Output of a DFT surrogate (not first-principles results):

1. trigonal Hf2MnS6 [P-3m1, #164]: ML-HSE maximum local magnetic moment 3.1 μB
2. LaYCr6Te12 [C2/c]: ML-r2SCAN+rVV10 maximum local magnetic moment 3.4 μB
3. CuCdPt2O6 [P-1]: ML-r2SCAN+U maximum local magnetic moment 0.7 μB
4. triclinic OsK2O2F4 [P1, #1]: ML-r2SCAN+rVV10 maximum local magnetic moment 0.7 μB